Estimates, from a fitted model

For each compound: ML-estimated thermal conductivity [W/(m K)]; ML-estimated modulus of elasticity [GPa]; ML-estimated enthalpy of formation [eV per atom]; ML-estimated bulk modulus [GPa]
BaHoAgO3 is 1.7 101 -2.67 95
ZnGeSb2 is 7.4 72 -0.08 57
K2FeS2 is 1.8 32.0 -1.15 26.2
Sr6Mg3Zn3P8 is 2.3 90 -1.04 55
LaCoSO is 2.7 109 -2.19 87
Bi5TlS8 is 0.68 49.5 -0.34 40.2
Y2Zr2O7 is 2.2 233 -3.84 167
Ba9Sn4SeS15 is 0.79 45.2 -1.76 35.5
SeO is 3.7 27.5 -0.55 18.6
Ce0.87Nd0.13O1.95 is 7.4 212 -3.79 195
LiAlHg2Te4 is 0.8 36.5 -0.49 34.8
IrNaSb is 8 68 -0.33 58
NdMgSeO is 7.8 118 -2.51 81
NaGa2AgSe4 is 0.9 35.5 -0.75 41.1
BeSiP2 is 65 175 -0.50 105
LiRh0.3Dy0.7F4 is 1.7 80 -3.45 67
NbSiSe3 is 2.6 66 -0.81 45.8
Ho2Sn3O9 is 3.3 232 -2.73 192
Mo0.74W0.26S2 is 72 99 -0.96 55
SrFPbBiSe3 is 0.67 57 -1.38 42.9
Co2Ir is 66 309 0.01 247
Sn0.93Bi0.07O2 is 41 246 -1.94 204
PrY3O6 is 4.1 168 -3.88 145
Ho3VO7 is 1.4 181 -3.52 143